# Machine-learning estimates for possibly hypothetical materials (not calculations)

[ML-r2SCAN meta-GGA] YTlO3 [P63/mmc] (remark: without LO-TO splitting): highest Γ-point phonon frequency = 606 cm⁻¹
[ML-r2SCAN meta-GGA] monoclinic CdMg₂Te₃ [Cc] (remark: without LO-TO splitting): highest Γ-point phonon frequency = 261 cm⁻¹